## interface of Si with Mg0.9375Cd0.0625S on a (001) Si0.75Ge0.25 substrate
ML-HSE06+SOC results
remark: this method failed a lab check
Ec(second layer) - Ec(first layer): 0.6 eV

## interface of InP0.0625As0.9375 with In0.3125Al0.5625Ga0.125Sb on a (001) AlP substrate
ML-HSE06+SOC results
remark: this method failed a lab check
Ec(second layer) - Ec(first layer): 0.4 eV

## interface of In0.3125Al0.6875As0.8125Sb0.1875 with CdSe0.8125S0.1875 on a (001) ZnTe substrate
ML-HSE06+SOC results
remark: this method failed a lab check
Ec(second layer) - Ec(first layer): -0.7 eV

## interface of InSb0.1875As0.8125 with Al0.125In0.875As on a (110) Al0.75Ga0.25P substrate
ML-HSE06+SOC results
remark: this method failed a lab check
Ec(second layer) - Ec(first layer): 0.3 eV

## GaAs0.4375P0.5625/AlAs0.875P0.125 on GaAs(001)
ML-HSE06+SOC results
remark: this method failed a lab check
Ec(second layer) - Ec(first layer): -0.2 eV

## Al0.75In0.25N/Al0.9375Ga0.0625N on Mg0.125Zn0.875O(10−10)
ML-HSE06+SOC results
remark: this method failed a lab check
Ec(second layer) - Ec(first layer): 0.9 eV

## interface of Ga0.5In0.5P with Al0.25Ga0.75As0.5625Sb0.4375 on a (110) In0.625Al0.375As substrate
ML-HSE06+SOC results
remark: this method failed a lab check
Ec(second layer) - Ec(first layer): 0.3 eV

## interface of In0.5625Ga0.4375As0.6875Sb0.3125 with In0.875Ga0.125As0.5P0.5 on a (001) InP substrate
ML-HSE06+SOC results
remark: this method failed a lab check
Ec(second layer) - Ec(first layer): 0.0 eV

## In0.5Ga0.5As0.5Sb0.5/In0.4375Ga0.5625As on GaSb(001)
ML-HSE06+SOC results
remark: this method failed a lab check
Ec(second layer) - Ec(first layer): -0.3 eV

## In0.1875Ga0.8125Sb/In0.8125Al0.1875As on AlSb(001)
ML-HSE06+SOC results
remark: this method failed a lab check
Ec(second layer) - Ec(first layer): -0.5 eV

## interface of Ga0.9375In0.0625Sb with Cd0.5625Zn0.4375Se on a (001) In0.75Al0.25P substrate
ML-HSE06+SOC results
remark: this method failed a lab check
Ec(second layer) - Ec(first layer): -0.6 eV

## Zn0.9375Cd0.0625Se0.625Te0.375/Zn0.375Mg0.625Se on InP(001)
ML-HSE06+SOC results
remark: this method failed a lab check
Ec(second layer) - Ec(first layer): 0.1 eV